Machine-learning estimates for real and hypothetical materials.

Ca$_{14}$La$_{2}$In$_{8}$FeRh$_{7}$ (Fdd2, #43)
functional: ML-r²SCAN+rVV10
free-carrier plasma frequency: 1.87 eV

YGe6Se8 (R-3)
functional: ML-DFT (r2SCAN)
free-carrier plasma frequency: 1.42 eV

Sc5RuSb2 (I4/mcm)
functional: ML-DFT (r2SCAN)
free-carrier plasma frequency: 1.88 eV

InPt$_{2}$Ge$_{2}$ (P2$_{1}$/m, #11)
functional: ML-DFT (r2SCAN)
free-carrier plasma frequency: 4.70 eV

Au11V6O26 (P-1)
functional: ML-r²SCAN+U
free-carrier plasma frequency: 0.70 eV

Sb$_{4}$I (C2/m, #12)
functional: ML-r²SCAN+rVV10
free-carrier plasma frequency: 3.34 eV

Hf$_{9}$Zr$_{3}$B$_{2}$P$_{6}$ (P2/c, #13)
functional: an ML model of the bands' velocities (r²SCAN, with PBEsol's spin-orbit correction)
r2SCAN plasma frequency: 2.57 eV

MgCoSiIrRu (R$\bar{3}$m, #166)
functional: ML-DFT (r2SCAN)
free-carrier plasma frequency: 4.65 eV

PrAl3Fe6Si3 (Pmc21, No. 26)
functional: ML-DFT (r2SCAN)
free-carrier plasma frequency: 1.61 eV

Sr4AlBi4 (P42/nmc)
functional: ML-r²SCAN+rVV10
free-carrier plasma frequency: 1.84 eV

VCrIr$_{14}$ (P4/mmm, #123)
functional: ML-DFT (r2SCAN)
free-carrier plasma frequency: 6.27 eV

Ta$_{8}$V$_{7}$ReAu$_{3}$ (C2/m, #12)
functional: ML-DFT (r2SCAN)
free-carrier plasma frequency: 2.49 eV

VTaNb$_{4}$ (C2/m, #12)
functional: ML-DFT (r2SCAN)
free-carrier plasma frequency: 5.45 eV

V$_{9}$Ru$_{3}$Au$_{4}$ (P4mm, #99)
functional: ML-DFT (r2SCAN)
free-carrier plasma frequency: 2.56 eV

Zr$_{4}$Sc$_{2}$Ti$_{6}$Co$_{3}$ (C2/m, #12)
functional: ML-DFT (r2SCAN)
free-carrier plasma frequency: 2.02 eV

Zr$_{6}$Co$_{2}$Zn (Immm, #71)
functional: ML-DFT (r2SCAN)
free-carrier plasma frequency: 1.80 eV